Machine-learning estimates:

## ZrCr2 on Ge(110)
ML-DFT (r2SCAN) results
interface energy: -0.18 J/m²

## LaSe on F-terminated diamond(001)
ML-DFT (r2SCAN) results
interface energy: -3.13 J/m²

## NiSi–AlAs(001) interface
ML-DFT (r2SCAN) results
interface energy: 1.46 J/m²

## Zr$_{3}$Cu$_{4}$Si$_{2}$–BeTe(001) interface
ML-DFT (r2SCAN) results
interface energy: 0.61 J/m²

## ScPd–Cd$_{2}$SeTe(001) interface
ML-DFT (r2SCAN) results
interface energy: -0.36 J/m²

## Nb$_{3}$In–Ga$_{2}$AsSb(001) interface
ML-DFT (r2SCAN) results
interface energy: 0.41 J/m²

## TaAl3 on AlGaSb2(001)
ML-DFT (r2SCAN) results
interface energy: 1.31 J/m²

## ScGa$_{2}$–GaAs(001) interface
ML-DFT (r2SCAN) results
interface energy: 0.37 J/m²

## YRh$_{5}$–InGaAs$_{2}$(001) interface
ML-DFT (r2SCAN) results
interface energy: -0.66 J/m²

## Sn$_{4}$As$_{3}$–AlGaN$_{2}$(10$\bar{1}$0) interface
ML-DFT (r2SCAN) results
interface energy: 1.58 J/m²

## PdCu$_{3}$–ZnS(110) interface
ML-DFT (r2SCAN) results
interface energy: 1.11 J/m²

## LaIr$_{2}$–Si(111) interface, with Ga segregated at the interface
ML-DFT (r2SCAN) results
interface energy: -0.36 J/m²

## Ti3Rh5 on O-terminated diamond(111)
ML-DFT (r2SCAN) results
interface energy: -4.54 J/m²

## W–ZnS(110) interface
ML-DFT (r2SCAN) results
interface energy: 1.96 J/m²

## YB2 on diamond(111)
ML-DFT (r2SCAN) results
interface energy: 3.01 J/m²

## Sc$_{3}$Si$_{5}$–AlSb(110) interface
ML-DFT (r2SCAN) results
interface energy: 0.51 J/m²

## ScPt–ZnO(000$\bar{1}$) interface
ML-DFT (r2SCAN) results
interface energy: -3.42 J/m²

## Zr2Ni on AlGaN2(000-1)
ML-DFT (r2SCAN) results
interface energy: -1.40 J/m²

## HfH2 on CdZnTe2(110)
ML-DFT (r2SCAN) results
interface energy: 0.93 J/m²

## LaSi on CdZnTe2(110)
ML-DFT (r2SCAN) results
interface energy: -0.69 J/m²

## Ti4P3 on Ge(001)
ML-DFT (r2SCAN) results
interface energy: 1.13 J/m²

## MgB$_{2}$–H-terminated diamond(110) interface
ML-DFT (r2SCAN) results
interface energy: 0.85 J/m²

## Hf2Cu on AlAs(001)
ML-DFT (r2SCAN) results
interface energy: 0.36 J/m²

## V$_{3}$Si–4H-SiC(000$\bar{1}$) interface
ML-DFT (r2SCAN) results
interface energy: 1.97 J/m²

## CuTe on diamond(001)
ML-DFT (r2SCAN) results
interface energy: 4.38 J/m²

## Ag–In$_{2}$AsP(001) interface
ML-DFT (r2SCAN) results
interface energy: 0.74 J/m²

## HfRu–InP(001) interface
ML-DFT (r2SCAN) results
interface energy: 0.61 J/m²

## VPt on Ge(001)
ML-DFT (r2SCAN) results
interface energy: 0.76 J/m²

## Zr$_{2}$Ni–AlN(000$\bar{1}$) interface
ML-DFT (r2SCAN) results
interface energy: 1.41 J/m²

## Y$_{5}$Si$_{3}$–6H-SiC(000$\bar{1}$) interface
ML-DFT (r2SCAN) results
interface energy: 1.55 J/m²

## ZrIr2 on AlN(10-10)
ML-DFT (r2SCAN) results
interface energy: 2.00 J/m²

## Y3Au2 on β-Ga2O3(100)
ML-DFT (r2SCAN) results
interface energy: -4.85 J/m²